# Predictions of a model fitted to DFT for real and hypothetical materials (not simulated directly)

Rh in the Al matrix (T = 450 K) | ML-r2SCAN meta-GGA | ΔG_seg at grain boundaries: -0.5 eV
largely disordered Hf₃Ir/a-ZrO₂ interface | ML-r2SCAN meta-GGA (remark: a learned potential made the glass; this method failed a lab check) | effective work function (EWF): 3.6 eV